- HfTeSe4 (No. 36): ML-r2SCAN+rVV10 κ_L (avg., isotopically pure, 300 K, r2SCAN-BTE) 2.77 W/m·K
- neodymium mercury sulfide (Nd2HgS4) (No. 12), for T = 300 K: ML-r²SCAN k_L (no isotope scattering) 1.87 W/m·K
- sodium magnesium zinc phosphide (Na2MgZnP2) (No. 187), for T = 300 K: ML-r²SCAN k_L (no isotope scattering) 2.88 W/m·K
- K2Ca2Si2SeS6 (No. 15), for T = 300 K: ML-r2SCAN+rVV10 k_L (no isotope scattering) 0.77 W/m·K
- CdGa4HgTe4Se4 (P21/m): ML-r²SCAN κ_L (avg., isotopically pure, 300 K, r2SCAN-BTE) 1.01 W/m·K
- CsSb4O6Br (No. 191), for T = 300 K: ML-r2SCAN+rVV10 k_L (no isotope scattering) 2.86 W/m·K
- BaZnS2 (R-3m), at 300 K: ML-r²SCAN k_L (no isotope scattering) 2.38 W/m·K
- AgBSeO (I212121), at 300 K: ML-r²SCAN k_L (no isotope scattering) 1.45 W/m·K
- SrGeOS (Pca21), at 300 K: ML-r²SCAN k_L (no isotope scattering) 3.15 W/m·K
- Ge3As4 (No. 215): ML-r2SCAN+rVV10 κ_L (avg., isotopically pure, 300 K, r2SCAN-BTE) 14.8 W/m·K
- aluminum sodium titanium sulfide (Al2NaTiS5) (No. 115), for T = 300 K: ML-r²SCAN k_L (no isotope scattering) 3.9 W/m·K
- SnGe3Pt4S12 (C2/m), at 300 K: ML-r2SCAN+rVV10 k_L (no isotope scattering) 9.4 W/m·K
- CsVBr3 (C2/m), at 300 K: ML-r2SCAN+U+rVV10 k_L (no isotope scattering) 0.80 W/m·K
- lithium nitride (Li3N) (No. 194): ML-r2SCAN+rVV10 κ_L (avg., isotopically pure, 300 K, r2SCAN-BTE) 8.7 W/m·K
- lithium yttrium niobium oxide (LiYNb2O7) (No. 5), for T = 300 K: ML-r²SCAN k_L (no isotope scattering) 2.04 W/m·K
- CuSbF5 (P21/c): ML-r²SCAN κ_L (avg., isotopically pure, 300 K, r2SCAN-BTE) 1.15 W/m·K
- lithium zirconium oxide (Li4ZrO4) (No. 63), for T = 300 K: ML-r²SCAN k_L (no isotope scattering) 6.5 W/m·K
- yttrium sulfide (Y2S3) (No. 70), for T = 300 K: ML-r²SCAN k_L (no isotope scattering) 4.6 W/m·K
- AgSbS2 (R-3), at 300 K: ML-r²SCAN k_L (no isotope scattering) 0.55 W/m·K
- LaYO2(O2) (Cm), temperature: 300: ML-r²SCAN κ_L (avg., isotopically pure, 300 K, r2SCAN-BTE) 8.5 W/m·K
- barium yttrium oxide (Ba3Y4O9) (No. 1), temperature: 300: ML-r²SCAN κ_L (avg., isotopically pure, 300 K, r2SCAN-BTE) 1.41 W/m·K
- RhF3 (Im-3), at 300 K: ML-r²SCAN k_L (no isotope scattering) 16.3 W/m·K
- Ga2S3 (Cc): ML-r²SCAN κ_L (avg., isotopically pure, 300 K, r2SCAN-BTE) 8.4 W/m·K
- bismuth beryllium telluride (Bi2BeTe4) (No. 166), for T = 300 K: ML-r2SCAN+rVV10 k_L (no isotope scattering) 1.71 W/m·K